trigonal barium antimonate (10-11) on tetragonal CuBSe2(101), fit 2 was studied in ML-r2SCAN+rVV10 with HSE06 band edges, where its valence band offset of BaSb2O6 with respect to CuBSe2 equals -3.44 eV.
lanthanum oxide (0001) (A-type sesquioxide type) with a cobalt(0001) overlayer was studied in ML-r2SCAN+rVV10 with HSE06 band edges, where its electron Schottky barrier equals 1.95 eV.
Within ML-PBEsol, Hf3Al3N (space group Fd-3m) is found to have a ΔHf of -0.88 eV per atom.
Within ML-r²SCAN, AlRb2P3O10 (space group P21/c) is found to have a shear modulus μ of 21.5 GPa.